# Predictions of a model fitted to DFT

At the ML-r2SCAN level, the (001) surface of YSc4Si4 (P212121) shows a work function of 3.3 eV. At the ML-r2SCAN with HSE06 band edges level, a substitutional Gd impurity at the Be site in Be<sub>2</sub>Ge<sub>2</sub>AsP<sub>3</sub> (C2, monoclinic) (growth conditions giving the lowest defect formation energy) (remark: further charges may be stable) shows a formation energy with Fermi level in mid gap of 2.7 eV.